Surrogate-model predictions

Crystal  Method  Remark  W_sep [J/m^2]
B-ended vanadium diboride (0001) (aluminium diboride type) with a Pt3Sn(111) overlayer  estimated r2SCAN+rVV10  this method has passed no lab check, and failed one on pairs that react  2.86
P63/m Nb3S4(10-10) on P-3m1 PtSe2(0001)  estimated r2SCAN+rVV10  -  1.16
aluminum arsenide (110) on top of copper aluminum diselenide (103)  estimated r2SCAN+rVV10  -  0.71
zirconium(10-11) on top of Ti2AlN(0001)  estimated r2SCAN+rVV10  -  3.89